According to ML-r2SCAN, W2Mn3Au (space group No. 5) has an elastic constant (C33) of 281 GPa.

According to ML-r2SCAN, Ca6MnGa (space group No. 143) has an elastic constant (C33) of 38 GPa.

According to ML-r2SCAN, Ag2In2SiO6 (space group C2/m) has an elastic constant (C33) of 229 GPa.

At the ML-r2SCAN level, Ca4AgGe4Pd3 (space group No. 166) shows an elastic constant (C33) of 110 GPa.

According to ML-r2SCAN+U, FeCoO3 (space group No. 194) has an elastic constant (C33) of 368 GPa.

According to ML-r2SCAN+rVV10, Sr2PbBi2 (space group Immm) has an elastic constant (C33) of 67 GPa.

At the ML-r2SCAN level, Sr2Zn6CdGa5 (space group No. 25) shows an elastic constant (C33) of 107 GPa.

At the ML-r2SCAN level, Hf3Zr3ZnSb2 (space group No. 189) shows an elastic constant (C33) of 177 GPa.

At the ML-r2SCAN level, Ba2ScGa18 (space group P4/mmm) shows an elastic constant (C33) of 111 GPa.

At the ML-r2SCAN and HSE06 level, Y6MgIn2Te3O20 (space group P6322) shows an elastic constant (C33) of 205 GPa.

At the ML-r2SCAN level, ThCuZn5 (space group No. 123) shows an elastic constant (C33) of 137 GPa.

At the ML-r2SCAN level, Ag4BeGe2S7 (space group Cc) shows an elastic constant (C33) of 88 GPa.

At the ML-r2SCAN level, Zr3PdFe2Zn2Ga (space group No. 38) shows an elastic constant (C33) of 185 GPa.

According to ML-r2SCAN+rVV10, C2H2Ge8Br3Pb (space group No. 15) has an elastic constant (C33) of 47 GPa.

According to ML-r2SCAN+U, TaVHgO5 (space group No. 119) has an elastic constant (C33) of 172 GPa.

At the ML-r2SCAN+rVV10 level, CdC4Ge2H4Br2 (space group No. 12) shows an elastic constant (C33) of 33 GPa.